Rb4Ba2SnP4 [Cc]
functional: ML-r2SCAN and r2SCAN+rVV10
ωLO,max: 302 cm⁻¹

NiSO4 [Pnma]
functional: ML-r2SCAN+U and HSE06
ωLO,max: 1283 cm⁻¹

Ni2PO4F [Cmme]
functional: ML-r2SCAN+U and HSE06
ωLO,max: 1197 cm⁻¹

CaP4 [P2_1/c]
functional: ML-DFT (r2SCAN)
ωLO,max: 475 cm⁻¹

Ba3B2N4 [Immm]
functional: ML-DFT (r2SCAN)
ωLO,max: 1794 cm⁻¹

Sr6GaAlB6O18 [R-3]
functional: ML-DFT (r2SCAN)
ωLO,max: 1371 cm⁻¹

Zn2GeSiN4 [C2/c]
functional: ML-DFT (r2SCAN)
ωLO,max: 949 cm⁻¹

U4Na3O12 [R-3]
functional: ML-r2SCAN+U and HSE06
ωLO,max: 781 cm⁻¹

K2Ca3Pd3Se5O25 [Pmn21]
functional: ML-DFT (r2SCAN)
ωLO,max: 928 cm⁻¹

Na3PO4 [P-43n]
functional: ML-r2SCAN and r2SCAN+rVV10
ωLO,max: 1101 cm⁻¹

GaScTe2Se [P2_1/c]
functional: ML-r2SCAN+rVV10 and r2SCAN
ωLO,max: 293 cm⁻¹

Cu2ZnMg6GeTe7Se3 [P-1]
functional: ML-r2SCAN+rVV10 and r2SCAN
ωLO,max: 311 cm⁻¹

Sc11AsO24 [Pmm2]
functional: ML-r2SCAN+U and HSE06
ωLO,max: 876 cm⁻¹

LiPdF5 [P-1]
functional: ML-r2SCAN and HSE06
ωLO,max: 717 cm⁻¹

LaSiTe3 [P2_1/c]
functional: ML-r2SCAN+rVV10 and r2SCAN
ωLO,max: 402 cm⁻¹

GaAuP2S6 [C2]
functional: ML-r2SCAN and r2SCAN+rVV10
ωLO,max: 596 cm⁻¹